Machine-learning estimates, not calculations

| Crystal | Method | Remark | Work of separation [J/m²] |
|---|---|---|---|
| orthorhombic Pt2Ge3 (100)/TaN (10-10) [P-6m2] stack | ML-predicted r2SCAN+rVV10 | - | 1.69 |
| Pm-3m Ti3AlN(110) on R-3m LaCuO2(01-12) | ML-predicted r2SCAN+rVV10 | this method failed a lab check: work of separation | 2.53 |
| wolframite-type ZnWO4 (110)/tetragonal Cs2HgO2 (001) stack | ML-predicted r2SCAN+rVV10 | - | 0.51 |
| tetragonal CoPt (101)/tetragonal Ti2N (111) stack | ML-predicted r2SCAN+rVV10 | - | 4.52 |
| tetragonal Mo2B (101)/cubic ThN (100) stack | ML-predicted r2SCAN+rVV10 | - | 3.27 |
| face-centered cubic Au (111)/α-GaF3 (0001) stack | ML-predicted r2SCAN+rVV10 | this method failed a lab check: work of separation | 0.45 |
| anti-ThCr2Si2-type Gd2BiO2 (101)/cubic LaZn (110) stack | ML-predicted r2SCAN+rVV10 | - | 1.76 |
| orthorhombic BaAg2 (121)/t-ZrO2 (100) stack | ML-predicted r2SCAN+rVV10 | this method failed a lab check: work of separation | 0.94 |
| cubic TmAu (100)/cubic Fe (111) stack | ML-predicted r2SCAN+rVV10 | - | 3.56 |
| hexagonal YSi2 (10-11)/cubic NaCl (100) stack | ML-predicted r2SCAN+rVV10 | this method failed a lab check: work of separation | 0.38 |
| face-centered cubic Au (110)/monoclinic Sr2B2O5 (001) stack | ML-predicted r2SCAN+rVV10 | this method failed a lab check: work of separation | 0.71 |
| C2/m Al2O3(100) on Pnma SnSe(100) | ML-predicted r2SCAN+rVV10 | - | 0.33 |